Estimated by a model fitted to DFT

Task: estimate the ML-predicted r²SCAN+rVV10 result for the SrO(100)/BaGeF6(10-10) interface.
Answer: W_sep 0.4 J/m2

Q: What does ML-predicted r²SCAN+rVV10 give for Im-3m K(110) on P63/mmc LaSeF(10-12) (remark: this method failed a lab check: work of separation)?
A: The W_sep is 0.8 J/m2.